Properties predicted by machine learning for known or invented materials

CsCuSiS3 (C2/m) by ML-HSE06 -> formation enthalpy -0.92 eV per atom
Ni(001)/ZnAl2O4(001) (spinel structure) stack by ML-r2SCAN+rVV10 with HSE06 band edges -> n-type SBH 2.57 eV
Cu2HgSiTe3Se (Cm), La on Hg's site, in the growth that favours it most by ML-r2SCAN+rVV10 with HSE06 band edges (remark: further charges may be stable) -> defect formation energy at mid-gap 1.92 eV
Ag3V(SO4)3 (P-1) by ML-HSE06 -> ε_inf 3.06